The room-temperature ML-estimated band gap of Pb2.2Ba0.8O4 is 1.27 eV.

The room-temperature ML-estimated band gap of FeH12LiRbZr2 is 2.16 eV.